Estimated by a model fitted to DFT

Q: What does ML-estimated r²SCAN+rVV10 give for ScPt<sub>3</sub>(111) (Pm-3m) on a Cu(111) (Fm-3m) substrate?
A: The interface separation energy is 3.52 J/m².

Q: What does ML-estimated r²SCAN+rVV10 give for V<sub>2</sub>AlC(0001) (P6<sub>3</sub>/mmc) on a SrAu<sub>2</sub>O<sub>4</sub>(110) (I4<sub>1</sub>/a) substrate (remark: this method failed a lab check: work of separation)?
A: The interface separation energy is 5.94 J/m².

Task: estimate the ML-estimated r²SCAN+rVV10 result for CdS(110) (F-43m) on a LaCuOSe(102) (P4/nmm) substrate.
Answer: interface separation energy 0.75 J/m²

Task: estimate the ML-estimated r²SCAN+rVV10 result for Ti<sub>2</sub>AlN(10-10) (P6<sub>3</sub>/mmc) on an Er(0001) (P6<sub>3</sub>/mmc) substrate.
Answer: interface separation energy 2.29 J/m²

Task: estimate the ML-estimated r²SCAN+rVV10 result for Sn(101) (I4<sub>1</sub>/amd) on a ScGe(111) (Cmcm) substrate.
Answer: interface separation energy 1.33 J/m²

Q: What does ML-estimated r²SCAN+rVV10 give for CuAu<sub>3</sub>(100) (Pm-3m) on a Co(110) (Fm-3m) substrate?
A: The interface separation energy is 3.57 J/m².

Task: estimate the ML-estimated r²SCAN+rVV10 result for ZrSi<sub>2</sub>(021) (Cmcm) on an YSi<sub>2</sub>(11-20) (P6/mmm) substrate.
Answer: interface separation energy 1.69 J/m²

Task: estimate the ML-estimated r²SCAN+rVV10 result for P21/c Ba3P14(010) on Pna21 MgGeN2(100).
Answer: interface separation energy 1.03 J/m²

Q: What does ML-estimated r²SCAN+rVV10 give for Pnnm Zr2Se(100) on Pm-3n Nb3Pt(110)?
A: The interface separation energy is 2.71 J/m².

Task: estimate the ML-estimated r²SCAN+rVV10 result for Nb<sub>3</sub>Sn(100) (Pm-3n) on a Hf<sub>5</sub>Te<sub>4</sub>(110) (I4/m) substrate.
Answer: interface separation energy 1.83 J/m²

Task: estimate the ML-estimated r²SCAN+rVV10 result for Be(0001) deposited on CdF<sub>2</sub>(111) (remark: this method failed a lab check: a work of adhesion's change between two substrates).
Answer: work of interfacial separation per unit area 0.8 J/m²

Q: What does ML-estimated r²SCAN+rVV10 give for Au(111) (Fm-3m) on a KN<sub>3</sub>(001) (I4/mcm) substrate (remark: this method failed a lab check: work of separation)?
A: The interface separation energy is 0.37 J/m².